Approximate values from a learned model for materials that may not exist (not calculations):

With ML-r2SCAN meta-GGA, we obtain for NbCrAlNi (F-43m) a reflectance at 633 nm of 56 %. Calculations on YAs2GaO8 (No. 119) with ML-r2SCAN shifted to the HSE06 gap yield an E_onset (direct absorption, α = 1/μm) of 5.2 eV. With ML-r2SCAN+U and HSE06, we obtain for KFeF3 (potassium iron(II) fluoride) (No. 63) a RI of 1.47. With ML-r2SCAN+U shifted to the HSE06 gap, we obtain for Mo3PbN4F15 (No. 4) an index of refraction n for 589 nm light of 1.8.